Surrogate-model predictions

Formula  Method  Remark  Work of separation [J/m²]
P63/mmc WB2(0001) on Pm-3m TbZn(111)  surrogate r2SCAN+rVV10  -  3.87
monoclinic ZrSe$_{3}$(001) with an orthorhombic YSi(111) overlayer  surrogate r2SCAN+rVV10  this method failed a lab check: work of separation  1.14
Fm-3m Ni(111) on Fm-3m NbN(100)  surrogate r2SCAN+rVV10  -  2.97
monoclinic Cu$_{2}$SiS$_{3}$(010) with a monoclinic SrBi$_{2}$O$_{4}$(100) overlayer  surrogate r2SCAN+rVV10  -  0.31